Estimates, from a fitted model

compound | ML-estimated modulus of compression [gigapascals]
InCoO₃ | 204
Ho₀.₈₅Gd₀.₁₅FeO₃ | 185
MnC₂(ON)₂ | 47.5
Cs₂Pd₃O₀.₀₁Se₃.₉₉ | 19.5
Hf₂Ag₃P₃O₁₃ | 88
tetragonal BaI₂F₈ (I4̄) | 18.2
tavorite-type FLiMgO₄S | 61
MnZn₂H₂SO₇ | 67
Hf2TiP2 | 155
Ca₈Ta₄Mn | 35.6
Sc₀.₆₅Hf₀.₃₅F₃.₃ | 71
cubic NiBP₄O₈ (Fd3̄m) | 43.7
Cr6ZnS10 | 91
H₄SeBrO₄ | 15.8
Ga₀.₃₆Zr₀.₆₄Fe | 147
lithium ytterbium sulfide | 61
Al2.01SiO5.35F0.65H0.43 | 161
HfNbLaTa | 84
TaPO₄ | 78
IrAgTeO₆ | 124
orthorhombic Al₂.₀₁SiO₃.₃₈F₂.₆₂H₀.₄₃ (Pnma) | 126
Cs₆NiCl₈ | 15.4
Li₃GaH₆ | 23.9
AgGe2Au (P-3m1) | 87
Fe₃V | 168
SmGaRh₂ | 134
Ca₃Mn₁.₉₄Ru₀.₀₆O₇ | 154
DyPbAu2 (Fm-3m) | 93
Co(BrO₃)₂ | 23.9
monoclinic Li₅S₆C₆ (C2/m) | 21.8
Ca(LiO)₂ | 88
V₄Ni₉GeO₁₆ | 188